Pu3LiK4O12 (Im-3m) / ML-DD-r2SCANH with spin-orbit coupling / excess of the least direct gap over the band gap by DD-r2SCANH 0.06 eV
UO2(H3PO2)(H2PO2)2 (P212121) / ML-DD-r2SCANH with spin-orbit coupling / excess of the least direct gap over the band gap by DD-r2SCANH 0.01 eV